Output of a DFT surrogate for materials that may not exist (not calculations)

ML-r2SCAN run on CaCo2C2 in I4/mcm finished: reflectance at 550 nm = 47.0 %
ML-r2SCAN run on Zn7Pd4La3 in Immm, no. 71 finished: reflectance at 550 nm = 59.8 %